Machine-learning estimates, not calculations

Crystal & Theory & Remark & Work of separation [J/m²] \\
\hline
CaF$_{2}$ (111) [Fm$\bar{3}$m]/CdCl$_{2}$ (0001) [R$\bar{3}$m] & estimated r2SCAN+rVV10 & - & 0.28 \\
film of Ce (001) on rock salt-structured LiCl (001) & estimated r2SCAN+rVV10 & this method failed a lab check: a work of adhesion's change between two substrates & 0.38 \\
Fe (110) [Im$\bar{3}$m]/ZrB$_{2}$ (10$\bar{1}$1) [P6/mmm] & estimated r2SCAN+rVV10 & - & 4.22 \\
Nb$_{2}$B$_{3}$ (010) [Cmcm]/RbAlF$_{4}$ (001) [P4/mbm] & estimated r2SCAN+rVV10 & this method failed a lab check: work of separation & 0.18 \\
InP (111)A [F$\bar{4}$3m]/Li$_{3}$P (0001) [P6$_{3}$/mmc] & estimated r2SCAN+rVV10 & - & 1.35 \\
film of CuPd (110) on C (001) (diamond type) & estimated r2SCAN+rVV10 & this method failed its lab check & 3.25 \\
P4/nmm ZrSiSe(001) on P63/mmc C(0001) & estimated r2SCAN+rVV10 & - & 0.34 \\
Pm-3m TmTl(110) on F-43m YNiSb(110) & estimated r2SCAN+rVV10 & this method failed a lab check: work of separation & 2.03 \\
Ti$_{2}$GaC (0001) [P6$_{3}$/mmc]/Ge$_{4}$As$_{2}$Te$_{7}$ (0001) [R$\bar{3}$m] & estimated r2SCAN+rVV10 & this method failed a lab check: work of separation & 2.59 \\
CoSi (100) [P2$_{1}$3]/NbSe$_{2}$ (0001) [P6$_{3}$/mmc] & estimated r2SCAN+rVV10 & - & 1.35 \\
Pt (111) [Fm$\bar{3}$m]/Sr$_{2}$TiO$_{4}$ (001) [I4/mmm] & estimated r2SCAN+rVV10 & this method failed a lab check: work of separation & 1.22 \\
La (0001) [P6$_{3}$/mmc]/TaB$_{2}$ (0001) [P6/mmm] & estimated r2SCAN+rVV10 & - & 3.87 \\
YIr$_{2}$ (111) [Fd$\bar{3}$m]/Sm (0001) [P6$_{3}$/mmc] & estimated r2SCAN+rVV10 & - & 3.23 \\
ScRh$_{3}$ (100) [Pm$\bar{3}$m]/YbHg (110) [Pm$\bar{3}$m] & estimated r2SCAN+rVV10 & - & 3.32 \\
Sr(111) on VSi2(0001) (C40 structure) & estimated r2SCAN+rVV10 & this method has passed no lab check, and failed one on pairs that react & 1.55 \\
Mg (0001) [P6$_{3}$/mmc]/SiO$_{2}$ (10$\bar{1}$0) [P3$_{2}$21] & estimated r2SCAN+rVV10 & this method failed a lab check: work of separation & 2.65 \\